Approximate values from a learned model for known or invented materials:

Formula & Symmetry & System & Theory & Remark & Result \\
\hline
Nb$_3$YO$_9$ & C2/m & (31$\bar{1}$)-oriented surface & ML-r2SCAN & - & surface energy σ 0.85 J m⁻² \\
amorphous Hf0.8Zn0.2O1.8 on GaN & - & - & ML-r²SCAN with hybrid band edges & a learned potential made the glass; this method failed a lab check & conduction band offset (insulator relative to the semiconductor) 1.67 eV \\
Mg$_3$Nb$_6$O$_{11}$ (11$\bar{2}$0) (P$\bar{3}$m1) with a Fe (110) (Im$\bar{3}$m) overlayer & - & - & ML-r²SCAN+rVV10 & this method failed a lab check & work of interfacial separation 2.48 J m⁻² \\
Sn in Cu at 450 K & - & - & ML-r2SCAN & - & grain-boundary segregation free energy ΔG$_{seg}$ -0.63 eV \\
Ga5P3Se3 & Cc & - & ML-r2SCAN & - & ε$_∞$ (r2SCAN) 8.3 \\
In2Si7C7N2 & Pmn21 & - & ML-r2SCAN & - & directionally averaged lattice thermal conductivity κ$_l$ at 300 K for a monoisotopic composition (Peierls–Boltzmann equation, r2SCAN) 97 W/(m·K) \\
CuNi$_{12}$B$_5$ & Immm & (011)-oriented surface & ML-r2SCAN & - & surface energy σ 2.47 J m⁻² \\
aluminium monosulfide & R$\bar{3}$m & (0001)-oriented surface, from the bulk band edges & ML-r²SCAN+rVV10 & - & ionization energy 5.84 eV \\
interface between RhGe and BP (110) & - & - & ML-r2SCAN & - & interfacial energy 1.63 J m⁻² \\
Y$_4$GeSe$_4$ & Pa$\bar{3}$ & (100)-oriented surface & ML-r2SCAN & - & ionization energy 4.45 eV \\
ML WSe$_2$ covered by Nb$_{0.9}$Tb$_{0.1}$O$_{1.75}$P$_{0.44}$ & - & - & ML-r²SCAN with hybrid band edges & a learned potential made the glass; this method failed a lab check; 4f levels left out & conduction band offset (insulator relative to the semiconductor) 0.12 eV \\
Cr$_2$BaO$_4$ & P2$_1$/m & - & ML-HSE06 & - & predicted band gap E$_g$ 4.20 eV \\
non-crystalline Te$_{52}$Ge$_{41}$As$_4$Si$_3$ & - & - & an ML model of a learned potential & - & mass per unit volume 5.28 g/cc \\
elemental boron & R$\bar{3}$m & substitutional C, growth conditions giving the lowest defect formation energy & ML-r²SCAN with HSE06 band edges & further charges may be stable & defect formation energy with E$_F$ halfway between the VBM and CBM 2.26 eV \\
Cu$_9$In$_5$Al$_{10}$Ti$_6$ & C2 & - & ML-r2SCAN & - & formation energy per atom -0.26 eV atom⁻¹ \\
Ir$_3$As$_2$S$_4$ & P2$_1$ & - & ML-HSE06 & - & predicted band gap E$_g$ 0.09 eV \\
Cs$_3$As$_5$O$_9$ & P2$_1$ & O vacancy hopping, ion charge: 2, path: the easiest & ML-r²SCAN on a learned potential's paths & - & migration energy ΔE$_m$ 0.51 eV \\
FeLi$_4$SbTe$_2$O$_{12}$ & P1 & - & ML-r2SCAN & - & rigidity modulus 82 GPa \\
VCs$_3$S$_3$Se & Pnma & temperature: 300 & ML-r²SCAN+rVV10 & - & directionally averaged lattice thermal conductivity κ$_l$ at 300 K for a monoisotopic composition (Peierls–Boltzmann equation, r2SCAN) 0.314 W/(m·K) \\
YK$_3$As$_2$O$_6$ & P$\bar{3}$m1 & - & ML-r2SCAN & - & formation energy per atom -2.20 eV atom⁻¹ \\
Ta$_7$BiO$_{19}$ & P$\bar{6}$c2 & Ni incorporated on the Ta sublattice & ML-r²SCAN with HSE06 band edges & further charges may be stable & acceptor level (0/-1) above E$_v$ 1.03 eV \\
In$_{0.3125}$Ga$_{0.6875}$As$_{0.3125}$Sb$_{0.6875}$–AlGaSb (75% Al) heterointerface grown on InAs(110) & - & - & ML-HSE06+SOC & this method failed a lab check & band offset CBM(second layer) − CBM(first layer) 0.78 eV \\
Bi$_2$WO$_{10}$Np$_2$ & P4/mbm & at a temperature of 300 K & ML-r²SCAN+rVV10 & - & isotopically pure lattice thermal conductivity 2.89 W/(m·K) \\
Ti3WN6 & Cmc21 & - & ML-r2SCAN & - & directionally averaged lattice thermal conductivity κ$_l$ at 300 K for a monoisotopic composition (Peierls–Boltzmann equation, r2SCAN) 4.7 W/(m·K) \\
SrSiO$_3$ (10$\bar{1}$) (C2/c)/CaSb$_2$O$_6$ (10$\bar{1}$2) (P$\bar{3}$1m) interface & - & - & ML-r²SCAN+rVV10 with HSE06 band edges & - & band offset VBM(film) − VBM(substrate) 0.13 eV \\
β-Ga$_2$O$_3$–β-Al$_{1.25}$In$_{0.5}$Ga$_{0.25}$O$_3$ heterointerface grown on β-Al$_{0.25}$In$_{0.25}$Ga$_{1.5}$O$_3$($\bar{2}$01) & - & - & an ML model of a dielectric-dependent hybrid+SOC & this method failed a lab check & band offset CBM(second layer) − CBM(first layer) 0.70 eV \\
ZrCoTlSe$_3$ & P2$_1$/m & - & ML-r²SCAN+rVV10 & - & average electron effective mass 1.01 m_e \\
Hg$_4$Ra$_8$Ge$_3$As & Pm$\bar{3}$m & - & ML-r2SCAN & - & predicted band gap E$_g$ 0.00 eV \\
ZrHf$_5$C$_6$ & C2/m & - & ML-r2SCAN & - & Drude plasma frequency 3.49 eV \\
Ba5BeTa24O66 & C2 & - & ML-r2SCAN & - & average electron effective mass 1.51 m_e \\
Sn & I41/amd & dilute Cu solute & ML-r2SCAN & - & enthalpy of solution from the pure element 0.75 eV \\
InP/In0.5625Al0.4375As0.625P0.375 on GaSb(001) & - & - & ML-HSE06+SOC & this method failed a lab check & band offset CBM(second layer) − CBM(first layer) 0.25 eV \\